Estimates from a network trained on simulations for known or invented materials (not calculations)

Ni2Ta2GeSi (P4mm) was studied in ML-HSE06, where its estimated energy gap equals 0.00 eV.
C12H30N2O7 (#146) was studied in ML-r²SCAN+rVV10, where its shear modulus G equals 6.6 GPa.
amorphous As oxynitride with 32% N was studied in ML-HSE06 (remark: a learned potential made the glass), where its estimated energy gap including band tails equals 3.19 eV.
Ba2 Ni5 O25 Sr3 Tb10 (#71) was studied in ML-r²SCAN+U (remark: without LO-TO splitting), where its top zone-centre optical mode equals 713 cm^-1.
Within ML-r²SCAN+rVV10, the TiTe2/ML Sb2Te3 junction is found to have a W_ad (unrelaxed) of 0.26 J/m².
Si0.96875Sn0.03125/Al0.0625Ga0.9375As on Si(001) was studied in ML-HSE06+SOC (remark: this method failed a lab check), where its valence-band offset (Si0.96875Sn0.03125 minus Al0.0625Ga0.9375As) equals -0.34 eV.
the junction between InxAl1−xAs (x = 0.6875) and ZnxCd1−xSe (x = 0.625) on GaAs(110) was studied in ML-HSE06+SOC (remark: this method failed a lab check), where its conduction-band offset (Zn0.625Cd0.375Se minus In0.6875Al0.3125As) equals -0.05 eV.
Within ML-r2SCAN, La-Ga-O glass (cation ratio La:Ga = 58:42) (remark: a learned potential made the glass) is found to have a static dielectric constant ε_0 of 19.8.
The (111) facet of Dy1 Pd2 Sn1 (#225) was studied in ML-r2SCAN, where its electron work function equals 4.60 eV.
Within ML-r²SCAN+rVV10, bilayer FeI2 (remark: this method failed a lab check) is found to have a reversible work of separation per unit interface area of 0.216 J/m².
Within ML-r2SCAN, In1 La2 Sc1 (#123) is found to have an estimated energy gap of 0.00 eV.
Within ML-HSE06, nitrogen replacing tellurium in O3 Te1 (#167) (remark: further charges may be stable) is found to have a charge-state transition level (0/-) referenced to the VBM of 1.97 eV.
Within ML-r2SCAN, Br1 Cl2 F6 Pr3 (#11) is found to have a heat of formation of -3.81 eV/atom.
Within ML-r²SCAN+rVV10 with HSE06 band edges, a KLaS2(0001) (R-3m)/MoTe2(0001) (P6_3/mmc) junction is found to have a valence-band offset (KLaS2 minus MoTe2) of 0.60 eV.
Ca3Al2N4 (C2/c) was studied in ML-r2SCAN, where its optical dielectric constant equals 4.98.
Within ML-r²SCAN+rVV10, Cs1 K1 Se3 Te1 (#123) is found to have a heat of formation of -0.82 eV/atom.